Estimates, from a fitted model

# ML-estimated heat of formation [eV/atom]; ML-estimated modulus of compression [GPa]; ML-estimated volume per atom V₀ [Å³]; ML-estimated polycrystalline shear modulus [GPa]
AuCrRh₂: -0.07, 200, 14.40, 90
GdSc₃: -0.14, 50, 26.6, 29
Ga₂Zn: -0.06, 65, 17.78, 33
BrLi₃N₂: -0.80, 27.9, 14.57, 19
Er₂Mg: -0.09, 45.7, 28.0, 24
RuSe₈Ti₃: -0.98, 43.7, 20.9, 23
InV₃: -0.06, 136, 15.45, 53
Ru22O54: -0.98, 183, 10.73, 90